Surrogate-model predictions

When the Fe-N pair (FeZn–NSe) in sphalerite ZnSe is calculated with ML-predicted HSE06 (remark: shallow levels aren't counted), the transition level above valence band (0/-1) is 0.84 eV. When the I-In pair (IO–InSn) in alpha-SnO is calculated with ML-estimated HSE06, the binding energy (positive if they attract) (between neutral defects) is 1.02 eV. When the Si-Cu pair ($\mathrm{Si_{Al}}$–$\mathrm{Cu_{i}}$) in corundum (Al$_{2}$O$_{3}$) is calculated with estimated HSE06 (remark: shallow levels aren't counted), the transition level above valence band (+3/+2) is 2.28 eV. We ran estimated HSE06 on the C-Cl pair ($\mathrm{C_{P}}$–$\mathrm{Cl_{i}}$) in zinc-blende InP and found that its binding energy (positive if they attract) (Fermi level at mid-gap) is 1.05 eV.